# A fitted model's guesses for real and hypothetical materials

C12H12Br2CdP2O2 in P-1
functional: ML-r2SCAN and r2SCAN+rVV10
ε(0): 4.33

Ru3Rh2Zn in C2/m
functional: ML-DFT (r2SCAN)
formation energy per atom: -0.03 eV per atom

Ca4SbO in Cmcm
functional: ML-vdW-DF3-opt2
predicted VBM–CBM gap: 0.00 eV

Mo2N/4H-SiC(000-1) metal-semiconductor junction
functional: ML-DFT (r2SCAN)
interface energy E_int: 1.10 J/m²